Estimated by a model fitted to DFT

{"compound": "In2O3", "space_group": "Ia-3", "system": "H migration by the interstitial mechanism, bixbyite, charge -1", "method": "ML-r²SCAN", "migration barrier [eV]": 1.33}
{"compound": "cubic CoSi₂", "space_group": "Fm-3m, No. 225", "system": "diffusion of the Br_Si-v_Si complex, fluorite-type", "method": "surrogate r²SCAN", "migration barrier [eV]": 1.82}